Output of a DFT surrogate for known or invented materials:

With ML-r2SCAN meta-GGA, we obtain for tetragonal In$_6$SiZn (I4/mmm) a luminous transmittance T$_{lum}$ for a 10 nm thin film of 11.5 %.

Calculations on tetragonal Zn$_3$PdAl$_2$ (P4mm) with ML-r2SCAN meta-GGA yield a luminous transmittance T$_{lum}$ for a 10 nm thin film of 14.4 %.

With ML-r2SCAN meta-GGA, we obtain for tetragonal CuHf$_2$As (P4/mmm) a luminous transmittance T$_{lum}$ for a 10 nm thin film of 29.7 %.

Calculations on Sc2BiSe (I4/mmm) with ML-r²SCAN+rVV10 yield a luminous transmittance T$_{lum}$ for a 10 nm thin film of 34.4 %.